Surrogate-model predictions

Al2O3 in C2/m, P migration by the interstitial mechanism, θ-phase, charge +1
functional: ML-predicted HSE06
migration barrier: 0.66 eV

ZnS in No. 216, vacancy-mediated Al diffusion on the Zn sublattice, zinc-blende, 1- charge state
functional: ML-estimated r²SCAN
migration barrier: 1.6 eV

Ge in Fd-3m, P migration by the interstitial mechanism, diamond-cubic, charge +1
functional: ML-r²SCAN
migration barrier: 0.44 eV

ZnSe in No. 216, As diffusing interstitially, zinc-blende, 3+ charge state
functional: ML-estimated HSE06
migration barrier: 1.39 eV

ZrSiO4 in I41/amd, Ge migration by the interstitial mechanism, zircon-type, charge -2
functional: ML-r²SCAN
migration barrier: 0.72 eV

Ga2O3 in No. 12, vacancy-mediated Cd diffusion on the Ga sublattice, β-phase, 4- charge state
functional: ML-HSE06
migration barrier: 2.09 eV

BeO in P63mc, Au migration by the interstitial mechanism, wurtzite, charge -1
functional: ML-estimated r²SCAN
migration barrier: 0.96 eV

TiO2 in No. 136, Ta diffusing interstitially, rutile, 5+ charge state
functional: ML-predicted r²SCAN
migration barrier: 1.29 eV